Approximate values: calculated results with some random noise added.

Method: approximate HSE06; property: E_bind (positive = bound) for neutral pair from neutral constituents; structure: a nearest-neighbor V(N)–Ge(Ga) pair in GaN; value: about 1.46 eV.
The approximate HSE06 prediction for the E_bind (positive = bound) for neutral pair from neutral constituents of Be on Ga's site next to a vacancy of In in CuAu-I ordered InGaAs2 (P-4m2, an ordered alloy) (remark: Be_Ga–v_In(0) can rearrange into a lower defect; the host may rearrange around Be_Ga–v_In(0); Be_Ga–v_In can rearrange into a lower defect; v_In can rearrange into a lower defect) is 0.91 eV.
As for B on Si's site next to interstitial H in Si2N2O (Cmc21), the E_bind (positive = bound) for neutral pair from neutral constituents with approximate HSE06 comes out at 4.7 eV.
For the E_bind (positive = bound) for neutral pair from neutral constituents of a nearest-neighbor F(i)–Mg(Zr) pair in monoclinic ZrO2 (remark: Mg_Zr–F_i(-1) can rearrange into a lower defect; Mg_Zr–F_i can rearrange into a lower defect; the host may rearrange around F_i(0); F_i can rearrange into a lower defect), approximate HSE06 yields 0.7 eV.
The approximate HSE06 prediction for the E_bind (positive = bound) for neutral pair from neutral constituents of Ga on Sn's site next to Ga on Sn's site in α-SnO (P4/nmm) is about 0.5 eV.
For a nearest-neighbor O(C)–N(C) pair in C (No. 227), the approximate HSE06 E_bind (positive = bound) for neutral pair from neutral constituents is 4.37 eV.
